Estimates from a network trained on simulations for materials that may not exist (not simulated directly):

Formula	Symmetry	Functional	Cohesive energy of the solid [eV per atom]
Dy12 H24 Mn1 N10 O8	P-1, triclinic	ML-r2SCAN+rVV10	4.89